Values estimated by a neural network for possibly hypothetical materials:

Ag(001) in contact with Ti-terminated aluminium diboride-type TiB2(0001) | ML-r2SCAN+rVV10 (remark: this method failed a lab check) | work of separation: 3.33 J/m²
Pb(001) in contact with wurtzite-type BeO(10−10) | ML-r2SCAN+rVV10 (remark: this method failed a lab check) | work of separation: 0.33 J/m²